# Approximate values from a learned model for real and hypothetical materials

With ML-r2SCAN meta-GGA, we obtain for Cu4Te3S in I-42m (remark: without LO-TO splitting) a highest Γ-point phonon frequency of 281 1/cm.

With ML-r2SCAN meta-GGA, we obtain for the (100) surface of Sr3SnSe4 in I-43m a valence band maximum below the vacuum level of 4.36 eV.

With ML-r2SCAN+rVV10, we obtain for a bilayer of BiSe₂ (remark: this method failed a lab check) a work of adhesion of 0.338 J m-2.

Calculations on TiRu on InGaP2(001) with ML-r2SCAN with HSE06 band edges (remark: this method failed a lab check) yield a Schottky barrier Φn of 0.72 eV.

With ML-r2SCAN meta-GGA, we obtain for La₂Y₂ZnSn₈Rh₉ in Cmmm, orthorhombic an unscreened plasma frequency of 3.18 eV.

With ML-r2SCAN meta-GGA, we obtain for Hg₂SrBr₂(SBr₄) in P1̄, triclinic a bulk modulus B of 12.1 GPa.

With ML-r2SCAN+rVV10, we obtain for ScSb (100) (Fm3̄m) on top of Ba₂ZnO₃ (001) (C2/c), fit 2 (remark: this method failed a lab check) an interfacial work of separation of 0.98 J m-2.

Calculations on amorphous S42Y37La21 oxynitride with 26% N with ML-HSE06 hybrid DFT (remark: a learned potential made the glass) yield a predicted electronic gap counting tail states of 4.17 eV.

Calculations on W on O-terminated diamond(001) with ML-r2SCAN meta-GGA yield a specific interface energy γi of -1.44 J m-2.

With ML-r2SCAN+rVV10, we obtain for the (10-1) surface of Ra2SnS4 in P21/m a valence band maximum below the vacuum level of 4.63 eV.

Calculations on LiEuTiO₄ in Pbcm, orthorhombic (at 300 K) with ML-r2SCAN meta-GGA yield a lattice contribution to thermal conductivity in the isotopically pure limit of 4.4 W/m-K.

With ML-r2SCAN+rVV10, we obtain for an AgGaTeSe(0 1 0) slab in Cc, monoclinic a valence band maximum below the vacuum level of 5.60 eV.

Calculations on the (13-1) surface of Zn2Mn(AsO4)2 in P21/c (from the bulk band edges) with ML-r2SCAN+U yield a valence band maximum below the vacuum level of 7.05 eV.

Calculations on a Co₄Ni₄Cu(0 0 1) slab in I4/mmm, tetragonal with ML-r2SCAN meta-GGA yield a workfunction of 4.53 eV.

With ML-HSE06 + spin-orbit coupling, we obtain for the GaSb–InAs₀.₅₆₂₅P₀.₄₃₇₅ heterointerface grown on GaSb(001) (remark: this method failed a lab check) a valence band lineup (first layer measured from the second layer) of 0.66 eV.

With ML-r2SCAN meta-GGA, we obtain for Hf2SePTe2 in Imm2 an unscreened plasma frequency of 3.17 eV.

Calculations on the β-Al₁.₅In₀.₂₅Ga₀.₂₅O₃–β-Al₁.₂₅In₀.₂₅Ga₀.₅O₃ heterointerface grown on β-Al₀.₅Ga₁.₅O₃(010) with an ML model of a dielectric-dependent hybrid + spin-orbit coupling (remark: this method failed a lab check) yield a valence band lineup (first layer measured from the second layer) of -0.05 eV.

With ML-r2SCAN+rVV10, we obtain for C₉H₁₅TaO₇S in P1, triclinic a modulus of rigidity (G) of 7.3 GPa.

With ML-r2SCAN meta-GGA, we obtain for MnSi in contact with β-Ga₂O₃ (001) a specific interface energy γi of 2.27 J m-2.

With ML-r2SCAN+rVV10, we obtain for an Al₃Sc (111) coating on TiO₂ (101) (rutile type) (remark: this method failed a lab check) an interfacial work of separation of 1.65 J m-2.

With ML-r2SCAN+U and PBEsol+U, we obtain for Nb₂CrO₆ in P2/c, monoclinic a static εr of 29.4.

Calculations on Se₀.₅₅Bi₀.₃₅Sb₀.₁ glass with ML-r2SCAN+D3 (remark: a learned potential made the glass) yield a formation energy per atom (ΔEf) of -0.36 eV atom⁻¹.

With ML-r2SCAN+rVV10 with HSE06 band edges, we obtain for an Ag (111) contact to MoTe₂ monolayer (remark: this method failed a lab check) a Schottky barrier Φn of 0.42 eV.

Calculations on an amorphous SiO₂/HfO₂ stack with an oxide layer whose cations are 75% tellurium and 25% promethium with ML-r2SCAN meta-GGA (remark: a learned potential made the glass; this method failed a lab check; the HfO2 is largely crystalline) yield a Vt shift of -0.712 V.

With ML-r2SCAN meta-GGA, we obtain for Hf₀.₇₂Ta₀.₁₈Si₀.₁O₂.₀₉ glass (remark: a learned potential made the glass) a DC dielectric constant of 17.0.

With ML-r2SCAN with HSE06's shift, we obtain for lanthanum scandium oxynitride glass (Sc/(La+Sc) = 0.05, N/(N+O) = 0.79) (remark: a learned potential made the glass; this method failed a lab check) a predicted Tauc gap of 2.49 eV.

Calculations on the (10-11) surface of MgSc2WN4 in P63/mmc (from the bulk band edges) with ML-r2SCAN meta-GGA yield a valence band maximum below the vacuum level of 3.13 eV.

With ML-r2SCAN+rVV10, we obtain for Li₂TeO₄ in Pbcn, orthorhombic a predicted band gap of 3.03 eV.

Calculations on Nb2ZnGa3AsO12 in R32 with ML-r2SCAN+U yield a bulk modulus B of 162 GPa.

Calculations on Ca2Cu2Al3 in C2/m with ML-r2SCAN meta-GGA yield a formation energy from the elements of -0.30 eV atom⁻¹.

Calculations on B2S3 in P61 with ML-r2SCAN meta-GGA yield an isotopically pure average lattice thermal conductivity at room temperature (r2SCAN, BTE) of 22.5 W/m-K.

Calculations on NbIr in contact with AlN (0001̄) with ML-r2SCAN meta-GGA yield a specific interface energy γi of 2.19 J m-2.